A fitted model's guesses (not calculations):

Au24Ba3Bi4Na5Zr4 (P-43m), neutral Au vacancy
functional: ML-r2SCAN meta-GGA
change in net magnetic moment per vacancy: 0.001 μB